* BiBS3O12 (C2/c, no. 15): ML-r2SCAN enthalpy of formation -1.56 eV atom⁻¹
* Ga4Co3CuRh12 (Fm-3m, no. 225): ML-r2SCAN enthalpy of formation -0.25 eV atom⁻¹
* ZnCl2(110) [Pna21] on top of Cu2O(111) [Pn-3m]: ML-r2SCAN+rVV10 with HSE06 band edges barrier height for holes going from ZnCl2 to Cu2O -2.82 eV
* AgCo4InSe8 (F-43m, no. 216): ML-HSE06 high-frequency dielectric constant ε∞ 12.7
* PtOF2 (Immm): ML-r2SCAN+rVV10 hole effective mass mh* 1.38 m_0
* C (P63/mmc), dilute Al solute: ML-r2SCAN+rVV10 dissolution energy from the elemental solute 6.03 eV
* ErS in contact with InP(100): ML-r2SCAN energy per unit interface area 0.12 J m⁻²
* BiIrSe3 (Pnma): ML-r2SCAN high-frequency dielectric constant ε∞ 17.3
* ammonium chloride (P-1, no. 2): ML-HSE06 estimated energy gap 6.54 eV
* BN(0001) [P63/mmc] on top of RuAs2(010) [Pnnm]: ML-r2SCAN+rVV10 with HSE06 band edges barrier height for holes going from BN to RuAs2 -1.13 eV
* non-crystalline 48TeO2-19HfO2-18SrO-15ZrO2 (mol%): ML-r2SCAN+rVV10 (remark: a learned potential made the glass) Young's modulus E 60 GPa
* LaIr2 in contact with SiGe(100): ML-r2SCAN with HSE06 band edges (remark: this method failed a lab check) Schottky barrier Φn 0.59 eV
* Ag2GaSiS4 (I-4, no. 82): ML-r2SCAN+rVV10 bulk modulus K 64 GPa
* MgPd2Pt9 (P4/mmm, no. 123): ML-r2SCAN elastic shear modulus 74 GPa
* Al2InGa8As3N8 (P-1, no. 2), neutral In vacancy defect (Vac_In), in the indium-rich limit: ML-r2SCAN formation energy E_f 3.70 eV
* crystalline Mo3NbN4 deposited on ZrO2: ML-r2SCAN (remark: a learned potential made the glass) work of adhesion Wad for rigid separation 2.30 J m⁻²